crystal, symmetry, method, predicted energy gap [eV]
Mg6In5Bi, Cmmm, ML-r2SCAN meta-GGA, 0.00
ScMn4Si2, P42/mnm, ML-r2SCAN meta-GGA, 0.00
YPt2Al2, C2/m, ML-r2SCAN meta-GGA, 0.00
ordered Sr0.75Ca2.25Cd2As2S2, R-3m, ML-r2SCAN meta-GGA, 1.22
TaRh2Ru, I4/mmm, ML-r2SCAN meta-GGA, 0.00
Ti47ScIrGe47, Pm, ML-r2SCAN meta-GGA, 0.00
ordered MgSn0.9375Ge0.0625P2, I-4, ML-r2SCANh, 2.26
SrAu4In5, C2/m, ML-r2SCAN meta-GGA, 0.00
Ta2MoCo, Fm-3m, ML-r2SCAN meta-GGA, 0.00
tau-boride Ta2Ni21B6, -, ML-r2SCAN meta-GGA, 0.00
Sr6LuAl2Zn9Ge5, P4/mmm, ML-r2SCAN meta-GGA, 0.00
Ta4Ir5Al, Pmmm, ML-r2SCAN meta-GGA, 0.00